Estimated by a model fitted to DFT

Crystal & Theory & Remark & Result \\
\hline
Ni(001) in contact with LiAlO$_{2}$(100) (γ-LiAlO2 structure) & estimated r2SCAN+rVV10 & this method failed a lab check: a work of adhesion's change between two substrates & separation work 0.96 J/m^2 \\
Fd-3m ScNi2(111) on P21/c MoO2(100) & estimated r2SCAN+rVV10 & - & ideal work of separation (W$_{sep}$) 3.02 J/m^2 \\
orthorhombic V$_{6}$Si$_{5}$(011)/orthorhombic PtGe(101) junction & estimated r2SCAN+rVV10 & - & ideal work of separation (W$_{sep}$) 3.16 J/m^2 \\
face-centered cubic Al(111)/tetragonal MoO$_{2}$(101) junction & estimated r2SCAN+rVV10 & - & ideal work of separation (W$_{sep}$) 2.33 J/m^2 \\
cubic FeCo(110)/cubic Fe(111) junction & estimated r2SCAN+rVV10 & - & ideal work of separation (W$_{sep}$) 4.38 J/m^2 \\
P-3m1 TiTe2(0001) on Pnma PdSi(101) & estimated r2SCAN+rVV10 & - & ideal work of separation (W$_{sep}$) 0.88 J/m^2 \\
tetragonal Fe$_{2}$B(001)/tetragonal HfH$_{2}$(112) junction & estimated r2SCAN+rVV10 & - & ideal work of separation (W$_{sep}$) 3.1 J/m^2 \\
tetragonal ZrS(001)/tetragonal Nb$_{3}$Si(100) junction & estimated r2SCAN+rVV10 & - & ideal work of separation (W$_{sep}$) 2.26 J/m^2 \\
P-3m1 Ti2O(10-10) on F-43m GaN(110) & estimated r2SCAN+rVV10 & this method failed a lab check: work of separation & ideal work of separation (W$_{sep}$) 3.54 J/m^2 \\
hexagonal MnAs(10$\bar{1}$0)/TiAl3-type NbGa$_{3}$(001) junction & estimated r2SCAN+rVV10 & - & ideal work of separation (W$_{sep}$) 2.05 J/m^2 \\
body-centered cubic W(110)/tetragonal PrOCl(001) junction & estimated r2SCAN+rVV10 & this method failed a lab check: work of separation & ideal work of separation (W$_{sep}$) 0.61 J/m^2 \\
orthorhombic Sb$_{2}$S$_{3}$(101)/rhombohedral NaLuS$_{2}$(10$\bar{1}$4) junction & estimated r2SCAN+rVV10 & - & ideal work of separation (W$_{sep}$) 0.49 J/m^2 \\
cubic Cu$_{3}$Au(100)/face-centered cubic Al(100) junction & estimated r2SCAN+rVV10 & - & ideal work of separation (W$_{sep}$) 3.36 J/m^2 \\
body-centered cubic V(110)/hexagonal BaAgSb(10$\bar{1}$0) junction & estimated r2SCAN+rVV10 & this method failed a lab check: work of separation & ideal work of separation (W$_{sep}$) 1.59 J/m^2 \\
P63/mmc Ta2GaC(0001) on P-3m1 Ta2C(0001) & estimated r2SCAN+rVV10 & - & ideal work of separation (W$_{sep}$) 6.72 J/m^2 \\
cubic ZrRh$_{3}$(110)/tetragonal LaCuOS(102) junction & estimated r2SCAN+rVV10 & this method failed a lab check: work of separation & ideal work of separation (W$_{sep}$) 2.04 J/m^2 \\